Approximate values: calculated results with some random noise added.

The approximate HSE06 + spin-orbit coupling result for the hole barrier from the first layer into the second of the MgSe0.0625S0.9375–Ge0.90625Si0.09375 heterointerface, pseudomorphic on GaAs(110) is about -3.3 eV.
Modelling Hg0.25Cd0.75Te/CdSe0.375Te0.625 on CdTe(001) with approximate HSE06 + spin-orbit coupling, one finds that the hole barrier from the first layer into the second is about 0.27 eV.
For V_C-mediated N_C diffusion in 3C-SiC (2+ charge state, unpaired electrons: 1), the top of the highest hop in which the guest moves expected from approximate r2SCAN is 4.60 eV.
We consider a defect pair of Al on the Si site and the O vacancy (Al_Si–V_O) in HfSiO4 (I41/amd), for which the approximate HSE06 binding energy (positive if they attract) (between neutral defects) is about 3.5 eV.
Note on hexagonal WSe2(0001)/rhombohedral GeTe(11-20): conduction offset (film less substrate) with approximate r²SCAN+rVV10 with HSE06 band edges is about 0.22 eV.
If you need the hole barrier from the lower sheet into the upper for a GaTe/Bi2Te3 van der Waals heterostructure (remark: this method failed a lab check: barrier for holes), approximate r²SCAN+rVV10 with HSE06 band edges gives about -0.06 eV.
Q: What is the approximate HSE06 transition level above valence band (0/-1) for a defect pair of B on the Si site and C on the N site (B_Si–C_N) in sinoite (Si2N2O) (remark: B_Si–C_N can rearrange into a lower defect)? A: about 1.73 eV.
Evaluating the hole barrier from the first layer into the second for the Al0.3125In0.6875As–GaSb heterointerface, pseudomorphic on GaSb(001) with approximate HSE06 + spin-orbit coupling gives -0.5 eV.
Here the binding energy (positive if they attract) (Ge_In(+1) + N_O(-1) → Ge_In–N_O(0)) for Ge on In's site next to N on O's site in bixbyite In2O3 (Ia-3) is given by approximate r2SCAN as about 0.63 eV.
We report the approximate r2SCAN segregation energy at the deepest site for sodium in iridium at 700 K as -1.17 eV.
According to approximate HSE06, the valence band offset (Si0.75Ge0.25 less Si) for the Si0.75Ge0.25/Si(110) heterointerface (remark: the alloy is an ordered stand-in) equals about 0.24 eV.
